Machine-learning estimates, not calculations

Task: estimate the ML-predicted r2SCAN result for Cr diffusing interstitially in diamond-cubic C [No. 227] (doubly positive).
Answer: migration barrier 2.57 eV

Q: What does ML-r2SCAN give for C migration by the interstitial mechanism in MgO [Fm-3m] (rock-salt, charge -2)?
A: The migration barrier is 2.09 eV.